Predictions of a model fitted to DFT for materials that may not exist (not first-principles results).

Compound & Space group & Functional & Result \\
\hline
Li$_2$PbPuCl$_8$ & R3m, no. 160 & ML-r²SCAN+rVV10 & density 3.81 g/cm³ \\
scandium chromite & P2$_1$/c, no. 14 & ML-r²SCAN+U & elastic constant (C13) 140 GPa \\
Al$_4$W$_4$Mo$_3$ & C2/m, no. 12 & ML-r²SCAN & sunlight absorbed by an opaque piece 43.5 % \\
LaZn$_{24}$Ag$_3$Ge$_2$Pt$_{14}$ & Cm, no. 8 & ML-r²SCAN & interband ε2 (0.75 eV) 65 \\
Sc$_8$Ti$_7$NbN$_{16}$ & Imm2, no. 44 & ML-r²SCAN & sunlight absorbed by an opaque piece 44.6 % \\
Ca$_2$Y$_3$Zr$_4$Mn$_2$InCo$_3$ & P4/mmm, no. 123 & ML-r²SCAN & daylight through a 10 nm film 25.6 % \\
YNiZnGa$_2$ & I$\bar{4}$m2, no. 119 & ML-r²SCAN & reflectance (650 nm) 49.0 % \\
Ti$_6$H$_{16}$FeN$_2$O$_6$P$_2$ & P$\bar{1}$, no. 2 & ML-r²SCAN with spin–orbit coupling & valence spin splitting coefficient α 0.0000 eV Å \\